Approximate values from a learned model for materials that may not exist

| Formula | Space group | Case | Functional | Remark | Result |
|---|---|---|---|---|---|
| Ag | P63/mmc | dilute Sc solute | ML-r²SCAN | - | solution energy relative to the elemental solute -0.44 eV |
| B(101̄1)/CaZn₂P₂(0001) heterojunction | - | - | ML-r2SCAN+rVV10 with HSE06 band edges | - | valence band offset (B relative to CaZn₂P₂) 0.38 eV |
| Sc₆Ni₃Bi₄ intermetallic | P4̄m2, tetragonal | - | ML-HSE06 | - | estimated band gap 0.00 eV |
| In2Si3O9 | P63/m | - | ML-HSE06+D3 | - | estimated band gap 5.41 eV |
| AlN(0001̄)/Ni₃Sb interface | - | - | ML-r²SCAN | - | specific interfacial energy 1.99 J/m2 |
| vanadium iron germanide (VFeGe₄) | Pmmm, orthorhombic | - | ML-r²SCAN | - | ωp 2.41 eV |
| Ni₅O₈S₁₂Ti₅Zn₅ | C2, monoclinic | - | ML-r2SCAN+U and HSE06 | - | static dielectric constant 16.5 |
| FeO₂₄P₆Sb₃ | R3, rhombohedral | calculated at 300 K | ML-r²SCAN | - | lattice contribution to thermal conductivity in the isotopically pure limit 1.85 W/(m·K) |
| magnesium tin oxide (MgSn₂O₃) | Pnma, orthorhombic | antisite magnesium on the tin sublattice, in the growth environment that most promotes this defect | ML-r2SCAN with HSE06 band edges | further charges may be stable | ΔHf (EF = E_VBM + Eg/2) 0.89 eV |
| InAs0.9375Sb0.0625/Al0.5625Ga0.4375As0.4375Sb0.5625 on InAs(001) | - | - | ML-HSE06 + SOC | this method failed a lab check | valence band offset (InAs₀.₉₃₇₅Sb₀.₀₆₂₅ relative to Al₀.₅₆₂₅Ga₀.₄₃₇₅As₀.₄₃₇₅Sb₀.₅₆₂₅) -0.15 eV |
| AlBa₃F₂₄Ga₃Sr₃(001) surface | P2/c, monoclinic | from the bulk band edges | ML-HSE06 | - | ionization potential (IP) 8.92 eV |
| YScAs2 | P4/mmm | Sc migration by the interstitial mechanism, path: the easiest | ML-r2SCAN on a learned potential's paths | - | migration energy barrier 1.30 eV |
| Mo₄Si₅ | I4/mmm, tetragonal | - | ML-r2SCAN, from the Fermi surface | - | average Drude plasma frequency 3.11 eV |
| a-Si₆₈Sb₃₂ (at.%) | - | - | ML-r2SCAN+rVV10 | a learned potential made the glass | Young's modulus 69 GPa |
| Bi(0001) on top of Ti₅Si₃(101̄0) | - | - | ML-r2SCAN+rVV10 | this method failed a lab check | work of separation W_sep 1.27 J/m2 |
| Br₂CuO₁₁P₂Sn₅ | Ama2, orthorhombic | - | ML-r²SCAN | - | static dielectric constant 26.0 |
| CSiTi₂ MAX phase(101̄1) surface | - | - | ML-r²SCAN | - | surface formation energy 2.29 J/m2 |
| Ir(001) on top of GaN(101̄0) | - | - | ML-r2SCAN+rVV10 with HSE06 band edges | - | Schottky barrier Φn 1.65 eV |
| NiAl(110) on top of β-gallia-structured Ga₂O₃(010) | - | - | ML-r2SCAN+rVV10 | this method failed a lab check | work of separation W_sep 2.10 J/m2 |
| ClDyO₄W | C2/m, monoclinic | calculated at 300 K | ML-r²SCAN | - | lattice contribution to thermal conductivity in the isotopically pure limit 1.92 W/(m·K) |
| AsBiHf₄P₂ | P6̄m2, hexagonal | - | ML-r2SCAN+rVV10 | without LO-TO splitting | highest optical phonon frequency at Γ 364 cm^-1 |
| Ba₂GeSe₄ | Cmc2₁, orthorhombic | - | ML-r2SCAN+rVV10 | without LO-TO splitting | highest optical phonon frequency at Γ 294 cm^-1 |
| Br₂Ge₅H₆N₂ | Cmce, orthorhombic | - | ML-r2SCAN+rVV10 | - | hole effective mass 1.36 m0 |
| rubidium lithium manganese chloride (RbLiMnCl₄) | P2₁/m, monoclinic | - | ML-HSE06 | - | estimated band gap 5.56 eV |
| GeS₄Sr₂ | I4̄, tetragonal | - | ML-r²SCAN | - | optical dielectric constant calculated with r2SCAN 4.86 |
| junction between BaHf₀.₂₅Ti₀.₇₅O₃ and Ba₀.₅Pb₀.₅SnO₃ on BaSn₀.₅Ge₀.₅O₃(001) | - | - | an ML model of a dielectric-dependent hybrid + SOC | this method failed a lab check | conduction band offset (Ba₀.₅Pb₀.₅SnO₃ relative to BaHf₀.₂₅Ti₀.₇₅O₃) -0.26 eV |
| La3Al2CoO9 | P-3m1 | - | ML-r²SCAN | - | formation energy -3.28 eV/atom |
| Cs6Ge2O7 | P21/c | at 300 K | ML-r²SCAN | - | lattice contribution to thermal conductivity in the isotopically pure limit 0.50 W/(m·K) |
| I-4 BPO4(100) on F-43m ZnSe(110) | - | - | ML-r2SCAN+rVV10 | this method failed a lab check | work of separation W_sep 0.17 J/m2 |
| CdMgS2 | P3m1 | - | ML-r2SCAN and r2SCAN+rVV10 | - | high-frequency dielectric constant 4.55 |
| HfPt6Pb | P4/mmm | (100) surface | ML-RPBE | - | RPBE-calculated nitrogen adsorption energy ΔE_N* 0.55 eV |
| junction between Sr₀.₅Pb₀.₅SnO₃ and CaZr₀.₇₅Sn₀.₂₅O₃ on NaTaO₃(001) | - | - | an ML model of a dielectric-dependent hybrid + SOC | this method failed a lab check | valence band offset (Sr₀.₅Pb₀.₅SnO₃ relative to CaZr₀.₇₅Sn₀.₂₅O₃) 1.15 eV |